Within ML-DFT (r2SCAN), an OsB2/GaN(10-10) Schottky contact is found to have an interface energy per unit area of 1.95 J m⁻². a Pd3Pb/AlSb(110) Schottky contact was studied in ML-DFT (r2SCAN), where its interface energy per unit area equals -0.36 J m⁻².